Surrogate-model predictions

Task: estimate the ML-estimated r²SCAN result for Fe_i diffusion in GeO2 [P42/mnm] (rutile, charge state +3).
Answer: migration barrier 0.74 eV

Q: What does ML-estimated HSE06 give for fluorine-site oxygen next to calcium-site scandium in α-CaF2 (remark: shallow levels aren't counted)?
A: The transition level ε(+1/0) measured from the VBM is 3.18 eV.

Q: What does ML-estimated HSE06 give for carbon-site chlorine next to silicon-site phosphorus in 3C-SiC?
A: The complex binding energy (Cl_C^+2 + P_Si^+1 ⇌ (Cl_C–P_Si)^+3, positive if bound) is -0.68 eV.

Task: estimate the surrogate r²SCAN result for migration of the Ti_Cd–V_Cd pair in CdTe (charge state -3).
Answer: migration barrier 1.36 eV

Q: What does ML-predicted r²SCAN give for Co_i diffusion in HfO2 [Pca21] (polar orthorhombic, charge state +1)?
A: The migration barrier is 1.97 eV.

Q: What does estimated HSE06 give for sulfur-site carbon next to lithium in an interstitial position in 2H-MoS2?
A: The complex binding energy (neutral defects, positive if bound) is 1.63 eV.

Q: What does ML-predicted HSE06 give for titanium-site phosphorus next to nitrogen in an interstitial position in tetragonal SrTiO3?
A: The complex binding energy (P_Ti^+1 + N_i^+2 ⇌ (P_Ti–N_i)^+3, positive if bound) is 0.45 eV.

Q: What does ML-HSE06 give for gallium-site lithium next to a gallium vacancy in GaAs (remark: shallow levels aren't counted)?
A: The transition level ε(-1/-2) measured down from the CBM is 0.69 eV.

Task: estimate the estimated HSE06 result for silicon-site calcium next to silicon-site sodium in Si2N2O [Cmc21] (remark: shallow levels aren't counted).
Answer: transition level ε(-1/-2) measured from the VBM 2.77 eV

Task: estimate the ML-predicted HSE06 result for indium-site beryllium next to indium-site sodium in cubic In2O3.
Answer: complex binding energy (Be_In^+1 + Na_In^0 ⇌ (Be_In–Na_In)^+1, positive if bound) 1.5 eV

Task: estimate the estimated HSE06 result for aluminum-site gallium next to manganese in an interstitial position in AlN (remark: shallow levels aren't counted).
Answer: transition level ε(+2/+1) measured down from the CBM 3.55 eV

Task: estimate the ML-predicted HSE06 result for oxygen-site iodine next to oxygen-site sulfur in alpha-Al2O3 (remark: shallow levels aren't counted).
Answer: transition level ε(+3/+2) measured from the VBM 1.54 eV

Q: What does ML-HSE06 give for interstitial C next to interstitial Ni in C [Fd-3m] (remark: shallow levels aren't counted)?
A: The transition level ε(0/-1) measured down from the CBM is 1.55 eV.

Q: What does surrogate HSE06 give for Al migration by the interstitial mechanism in ZrO2 [P42/nmc] (tetragonal, charge +3)?
A: The migration barrier is 2.24 eV.

Task: estimate the ML-estimated HSE06 result for boron-site scandium next to boron-site scandium in cubic BN (remark: shallow levels aren't counted).
Answer: transition level ε(0/-1) measured from the VBM 5.75 eV

Q: What does ML-r²SCAN give for Si_i diffusion in Ge (charge state 0)?
A: The migration barrier is 0.64 eV.

Q: What does ML-HSE06 give for aluminum at a substitutional site next to gold at a substitutional site in Si (remark: shallow levels aren't counted)?
A: The transition level ε(+1/0) measured from the VBM is 0.13 eV.

Q: What does ML-HSE06 give for tin-site lithium next to tin-site zinc in rutile SnO2 (remark: shallow levels aren't counted)?
A: The transition level ε(-3/-4) measured from the VBM is 2.39 eV.

Q: What does estimated HSE06 give for In on Zn's site next to interstitial N in wurtzite ZnO [P63mc] (remark: shallow levels aren't counted)?
A: The transition level ε(+2/+1) measured from the VBM is 0.41 eV.

Q: What does ML-estimated HSE06 give for Be on Ga's site next to Re on Ga's site in wurtzite GaN [P63mc] (remark: shallow levels aren't counted)?
A: The transition level ε(+2/+1) measured from the VBM is 1.12 eV.

Task: estimate the ML-HSE06 result for P on Si's site next to interstitial K in alpha-quartz SiO2 [P3221].
Answer: complex binding energy (P_Si^+1 + K_i^+1 ⇌ (P_Si–K_i)^+2, positive if bound) -1.16 eV

Task: estimate the ML-predicted HSE06 result for oxygen-site nitrogen next to zirconium-site tantalum in zircon (ZrSiO4).
Answer: complex binding energy (N_O^+4 + Ta_Zr^+1 ⇌ (N_O–Ta_Zr)^+5, positive if bound) -1.33 eV

Task: estimate the ML-estimated HSE06 result for Mn on Hf's site next to Na on Zr's site in HfZrO4 [Pc] (an ordered alloy).
Answer: complex binding energy (Fermi level in the middle of the gap, positive if bound) -0.18 eV

Q: What does surrogate HSE06 give for gallium-site manganese next to gallium-site zinc in CuAu-type In0.5Ga0.5As (atomically ordered alloy)?
A: The complex binding energy (Mn_Ga^-1 + Zn_Ga^-1 ⇌ (Mn_Ga–Zn_Ga)^-2, positive if bound) is -0.27 eV.